Learned estimates of DFT results for possibly hypothetical materials.

We ran ML-r2SCAN+U on Li8Hf2Ti2O11 [C2/c, No. 15] (at a temperature of 300 K) and found that its phonon frequency at which cumulative κ_lat reaches 50% of the total is 64.1 1/cm.
We ran ML-r2SCAN+rVV10 with HSE06 band edges on Fm-3m Al(100) on P21 Te2O5(001) (remark: this method failed a lab check) and found that its p-type barrier height is 2.86 eV.
We ran ML-r2SCAN+rVV10 and r2SCAN on Mg3BeTe4 [P-43m, No. 215] and found that its polaron-renormalized hole effective mass is 1.02 m₀.
We ran ML-r2SCAN+rVV10 on Ga5SbTe6 [Pa-3, No. 205] and found that its predicted band-gap energy (incl. SOC) is 0.57 eV.
We ran ML-r2SCAN on Li3DyP2 [P-3m1, No. 164] and found that its m_n* parallel to the (001) plane is 0.276 m₀.
We ran ML-r2SCAN on a neutral iron vacancy in In4Ga10Fe3W6 [P6_3/mmc, No. 194] and found that its ΔM_tot per vacancy is 1.838 μB.
When glassy Ge0.34Si0.24Sn0.22W0.2Ox is calculated with ML-r2SCAN with HSE06's shift (remark: a learned potential made the glass; this method failed a lab check), the n (λ = 633 nm) is 1.733.
When PdGeSe [P2_13, No. 198] is calculated with ML-r2SCAN, the universal anisotropy index (5G_V/G_R + K_V/K_R − 6) is 0.30.